Mo₂FeLa₂Ca₂O₁₂ (No. 12); ML-r²SCAN+U shifted to the HSE06 gap; refractive index at 589 nm 2.40
IrGaCoO₆ (No. 15); ML-r²SCAN+U shifted to the HSE06 gap; refractive index at 589 nm 4.06
Si₁₄H₂₀N₂PdO₈S₂ (No. 2); ML-r²SCAN+rVV10 shifted to the HSE06 gap; refractive index at 589 nm 1.88
Ca₂Rb₂LiBr₇ (No. 139); ML-r²SCAN+rVV10 shifted to the HSE06 gap; refractive index at 589 nm 1.73
Cu₄Se₉As₂ (No. 2); ML-r²SCAN shifted to the HSE06 gap; refractive index at 589 nm 3.40
Cs2Cu3TeO6 (C2/m); ML-r²SCAN shifted to the HSE06 gap; refractive index at 589 nm 2.05
CsKPb2P2 (P3m1); ML-r²SCAN shifted to the HSE06 gap+SOC; refractive index at 589 nm 3.54
Sn₃Sr₆Br₄O₁₄ (No. 2); ML-r²SCAN+rVV10 shifted to the HSE06 gap; refractive index at 589 nm 1.90
Er₃PrS₆ (No. 11); ML-r²SCAN shifted to the HSE06 gap; refractive index at 589 nm 2.67
C₉H₉I₂CuN₂ (No. 12); ML-r²SCAN+rVV10 shifted to the HSE06 gap; refractive index at 589 nm 2.14
Ca₄AsSe₂Br (No. 10); ML-r²SCAN+rVV10 shifted to the HSE06 gap; refractive index at 589 nm 2.54
CrLi₂O₃ (No. 15); ML-r²SCAN+U shifted to the HSE06 gap; refractive index at 589 nm 2.22